Estimates, from a fitted model

For each compound: ML-estimated band-gap energy [eV]; ML-estimated volume per atom [Å³]; ML-estimated bulk modulus B [GPa]; ML-estimated T_m [kelvin]
Lu0.44Pr0.56VO4 | 3.41 13.91 120 2000
La0.94Ce0.06P3O9 | 7.85 13.75 67 1200
Ca4YCoWO10 | 2.20 12.44 130 1800
Ga0.02Al1.98Se3 | 3.10 24.7 43 1400
BaRuO2Br | 1.33 19.15 56 1400
Ag2ZnSnO4 | 2.03 14.12 110 1300
Si0.8Ge0.2O2 | 7.33 12.75 46 1400
CrSI | 1.23 25.0 19 1100
I12In4Ti3 | 1.46 36.6 16 710
Ga0.6B0.4N | 4.36 9.59 220 1800
PNiO3 | 4.11 10.91 90 1500
Zn5Hg0.95Ba0.05Se | 0.99 19.29 58 870
In0.4Sb1.6Te0.15 | 0.44 30.7 38 730
Ba2WS5 (space group Pna2_1) | 2.17 25.6 37 1400
LiSr0.9Ba0.1N | 1.57 17.50 58 1200
Pr0.96La0.04In3S6 | 1.14 22.3 68 1400
Zr0.1Si0.9Se2 | 1.80 28.0 16 980
Cs2.7Na0.3Nb9Te4O32 | 3.35 15.31 79 1400
MgSnAs0.3N1.7 | 1.89 14.98 110 1500
Tm0.9Bi0.1Li3Te3 | 1.42 25.8 31 1300
Rb2Sn0.9Si0.1As2 (space group Ibam) | 1.20 35.8 19 910
Cs2ZrMoO6 (space group P21/c) | 3.02 17.33 63 1600
ScH3 | 2.38 7.72 90 1200
K2SnCdS4 | 2.85 26.1 23 1100